# Surrogate-model predictions (not first-principles results)

ML-r2SCAN run on glassy aluminum silicon oxynitride (Al0.54Si0.46O0.995N0.49) (remark: a learned potential made the glass) finished: estimated energy gap including band tails = 3.4 eV
ML-r2SCAN+rVV10 with HSE06 band edges run on NbSe2/1L PbI2 contact (remark: this method failed a lab check) finished: n-type Schottky barrier = 1.5 eV
ML-r2SCAN run on amorphous HfO2 covered by crystalline NbWC2 (remark: a learned potential made the glass) finished: W_sep (unrelaxed) = 1.6 J/m2
ML-r2SCAN+rVV10 run on triclinic As2Nb3Te5 (space group P1, triclinic) finished: B0 = 93 GPa
ML-r2SCAN+rVV10 run on HfCu2Ge2 (space group I4/mmm) finished: estimated bandgap energy = 0.0 eV
ML-r2SCAN+rVV10 run on tetragonal Rb4Se4Zr (space group P42/nmc, tetragonal), for T = 300 K finished: lattice thermal conductivity κl in the absence of isotopic disorder = 0.5 W/m-K
ML-r2SCAN+rVV10 run on glassy Si0.47Sc0.26La0.16Ca0.11O1.68 (remark: a learned potential made the glass) finished: E = 84 GPa
ML-r2SCAN+rVV10 run on Ti5Al2C3(0001)/Cu3NbSe4(100) (remark: this method failed a lab check) finished: work of separation W_sep = 2.6 J/m2
ML-r2SCAN run on triclinic C16H14N2O3S(211) surface (space group P-1, triclinic) finished: ionization energy = 5.5 eV
ML-r2SCAN run on tetragonal Ag3Hf2Rh(212) surface (space group P4mm, tetragonal) finished: work function = 4.0 eV
ML-r2SCAN+rVV10 run on Ir(001) on top of TeO2(101) (paratellurite structure) (remark: this method failed a lab check) finished: work of separation W_sep = 1.4 J/m2
ML-r2SCAN+rVV10 with HSE06 band edges run on Sc4C3(100) contacted by ZrC(100) (remark: this method failed a lab check) finished: n-type Schottky barrier = 0.9 eV